Q: What does ML-r2SCAN+rVV10 with HSE06 band edges give for rock-salt HoS(100) on a cubic NaBr(100) substrate (remark: this method failed a lab check; 4f levels left out)?
A: The electron barrier is 0.32 eV.

Task: estimate the ML-r2SCAN+rVV10 with HSE06 band edges result for Fm-3m Ag(110) on Pnma PbBi2S4(001) (remark: this method failed a lab check).
Answer: electron barrier -0.31 eV

Task: estimate the ML-r2SCAN+rVV10 with HSE06 band edges result for R-3m As(0001) on Fm-3m Rb2PtCl6(111) (remark: this method failed a lab check).
Answer: electron barrier 0.46 eV

Q: What does ML-r2SCAN+rVV10 with HSE06 band edges give for fcc Al(111) on a tetragonal ZnSnP<sub>2</sub>(101) substrate (remark: this method failed a lab check)?
A: The electron barrier is 0.96 eV.

Task: estimate the ML-r2SCAN+rVV10 with HSE06 band edges result for hexagonal Ti(10-10) on a tetragonal RbN<sub>3</sub>(110) substrate (remark: this method failed a lab check).
Answer: electron barrier 1.65 eV

Task: estimate the ML-r2SCAN+rVV10 with HSE06 band edges result for tetragonal Mo<sub>3</sub>B<sub>2</sub>(100) on a monoclinic HfZrO<sub>4</sub>(102) [ferroelectric hafnia (210)] substrate (remark: this method failed a lab check).
Answer: electron barrier 1.69 eV

Q: What does ML-r2SCAN+rVV10 with HSE06 band edges give for hexagonal WN(10-12) on a cubic FeS<sub>2</sub>(100) substrate (remark: this method failed a lab check)?
A: The electron barrier is 0.41 eV.

Task: estimate the ML-r2SCAN+rVV10 with HSE06 band edges result for rock-salt HoS(100) on a monoclinic HfSe<sub>3</sub>(001) substrate (remark: this method failed a lab check; 4f levels left out).
Answer: electron barrier 0.14 eV

Task: estimate the ML-r2SCAN+rVV10 with HSE06 band edges result for rhombohedral Bi3Se4(0001)/tetragonal copper zinc germanium sulfide (110) (remark: this method failed a lab check).
Answer: electron barrier 0.73 eV

Q: What does ML-r2SCAN+rVV10 with HSE06 band edges give for hexagonal Ti<sub>2</sub>GaC(10-10) on a tetragonal SnF<sub>4</sub>(001) substrate, coincidence cell 2 (remark: this method failed a lab check)?
A: The electron barrier is -0.01 eV.

Task: estimate the ML-r2SCAN+rVV10 with HSE06 band edges result for C2/m CoGe(110) on P63/mmc BaAgP(0001), fit 2 (remark: this method failed a lab check).
Answer: electron barrier 0.84 eV

Q: What does ML-r2SCAN+rVV10 with HSE06 band edges give for I41md NbAs(001) on Fm-3m SrO(100) (remark: this method failed a lab check)?
A: The electron barrier is 0.70 eV.